Neural-network predictions for possibly hypothetical materials (not first-principles results):

When Y₇Hf₄AlTe₄ [C2] is calculated with ML-r²SCAN+D4, the bulk modulus is 70 GPa.
When Sc3Mg on amorphous HfO2 is calculated with ML-r2SCAN meta-GGA (remark: a learned potential made the glass; this method failed a lab check), the effective work function is 3.32 eV.
We ran ML-r2SCAN meta-GGA on SrSbF₇ [P2₁/m] (T = 300 K) and found that its isotopically pure lattice thermal conductivity is 0.89 W/(m K).
When Sr6MgAl [I4/mmm] is calculated with ML-r2SCAN meta-GGA, the formation energy is -0.04 eV per atom.
When C6F12N4OTe [P-1] is calculated with ML-r²SCAN+rVV10, the hole mass is 13.0 m_e.
We ran ML-r2SCAN meta-GGA on Al and Fe on each other's sites in Fe2Al [Pnma] (charge: 0) and found that its energy to exchange two nearby atoms is 0.34 eV.
When the SrₓCa₁₋ₓSnO₃ (x = 0.5)–SrₓPb₁₋ₓHfO₃ (x = 0.5) heterointerface, pseudomorphic on NaNbO₃(001) is calculated with an ML model of a dielectric-dependent hybrid + spin-orbit coupling (remark: this method failed a lab check), the hole barrier from the first layer into the second is -1.62 eV.
When 1L BiOBr/PdTe₂ is calculated with ML-r²SCAN+rVV10, the unrelaxed work of separation is 0.22 J/m².